These calculated values have been blurred a little, so none is exact

## polar orthorhombic HfO2, N at a site normally held by O paired with the C_O substitutional defect at nearest-neighbour distance
approximate HSE06 results
complex binding energy, C_O(+2) + N_O(-1) → C_O–N_O(+1): 2.55 eV

## bixbyite In2O3 [Ia-3], Al_In-C_O pair
approximate HSE06 results
remark: Al_In–C_O(+6) may not be converged; C_O(+6) may not be converged
binding energy at E_F = the host's own trapped hole's level: 0.88 eV

## 4H-SiC, B_Si-V_C pair
approximate HSE06 results
binding energy (positive if they attract) (B_Si(-1) + v_C(0) → B_Si–v_C(-1)): 0.93 eV

## rhombohedral perovskite LaAlO3, complex of one Sr atom in place of a host La atom and a single H interstitial at nearest-neighbour separation
approximate HSE06 results
fixed-charge binding energy for Sr_La(-1) + H_i(-1) → Sr_La–H_i(-2): -0.32 eV

## monoclinic ZrO2, Mg_Zr-Y_Zr pair
approximate HSE06 results
remark: the host may rearrange around Mg_Zr–Y_Zr(+2); the host may rearrange around Mg_Zr(+1); the host may rearrange around Y_Zr(+1)
fixed-charge binding energy for Mg_Zr(+1) + Y_Zr(+1) → Mg_Zr–Y_Zr(+2): 0.72 eV

## β-Ga2O3, F on O's site next to N on O's site
approximate HSE06 results
binding energy of the +1 complex: -0.04 eV

## h-BN, complex of a C_B substitution and an O_N substitution
approximate HSE06 results
charge-neutral pair binding energy: 2.07 eV

## tungstenite (WS2) [P63/mmc], vacant S site immediately neighbouring the Re-on-W substitution
approximate HSE06 results
remark: the donor level of Re_W is probably too deep
binding energy when E_F lies at the conduction band's bottom: 0.93 eV

## silicon, complex of a S_Si substitution and an oxygen atom at an interstitial site
approximate HSE06 results
binding energy (positive if they attract) (Fermi level at the valence band's top): 0.21 eV

## w-AlN, nearest-neighbor pair of an Y_Al substitution and Y on the Al site
approximate HSE06 results
neutral-state association energy: -0.33 eV

## Hf0.5Zr0.5O2 in hafnia's polar orthorhombic form, with Hf and Zr in alternate (001) planes, Ga in place of one Hf atom next to a Ga_Hf substitution
approximate HSE06 results
remark: the host may rearrange around Ga_Hf–Ga_Hf(0)
binding energy (positive if they attract) (between neutral defects): 1.49 eV

## InGaZnO4 [P2/m], Si atom occupying a Ga site next to Sn substituting for In, an ordered alloy
approximate HSE06 results
binding energy of the +2 complex: -0.47 eV

## zinc-blende GaAs, Cu_Ga-Si_As complex
approximate HSE06 results
remark: Cu_Ga–Si_As can rearrange into a lower defect
defect-pair binding energy for Cu_Ga(-1) + Si_As(-1) → Cu_Ga–Si_As(-2): -0.22 eV

## wurtzite GaN, Mn occupying one Ga site next to Zn at a site normally held by Ga
approximate HSE06 results
binding energy of the pair in charge state -2: -0.69 eV

## theta-Al2O3 [C2/m], Hf_Al-N_O complex
approximate HSE06 results
complex binding energy for total charge -1: 0.6 eV

## tetragonal SnO, missing O atom paired with a vacant Sn site
approximate HSE06 results
binding energy (positive if they attract) (v_O(+2) + v_Sn(-2) → v_O–v_Sn(0)): 1.62 eV

## zinc-blende GaP, complex of Mg at a Ga site and a H interstitial
approximate HSE06 results
binding energy (positive if they attract) (Fermi level at the conduction band's bottom): 0.24 eV

## zircon-type HfSiO4, B substituting for Si with substitutional La on the Hf site as its nearest neighbour
approximate HSE06 results
pair binding energy (B_Si(-1) + La_Hf(-1) → B_Si–La_Hf(-2)): -0.07 eV